According to ML-r2SCAN+rVV10 with HSE06 band edges, silver thiophosphate (010) on top of BaMg2Sb2(0001) has a valence offset (film less substrate) of -1.1 eV.
According to an ML model of a dielectric-dependent hybrid + spin-orbit coupling, the SrZrxSn1−xO3 (x = 0.5)–lead titanate heterointerface grown on SrTiO3(001) (remark: this method failed a lab check) has a hole barrier from the first layer into the second of -1.8 eV.
According to ML-r2SCAN+rVV10 with HSE06 band edges, hexagonal gallium nitride (11-20) on top of platinum(II) sulfide (110), lattice match 2 has a valence offset (film less substrate) of -1.0 eV.
At the ML-r2SCAN level, Tc in Cu at 450 K shows a free energy of segregation to grain boundaries of -0.3 eV.